ML-HSE06 predicts that YBi2O4Cl (space group P4/mmm) has an estimated band-gap energy of 2.4 eV.
ML-r2SCAN+rVV10 gives amorphous ZrAlON (26.4 at.% Zr, 13.6 at.% Al, 33.6 at.% O and 26.4 at.% N) (remark: a learned potential made the glass) a tensile modulus of 153 GPa.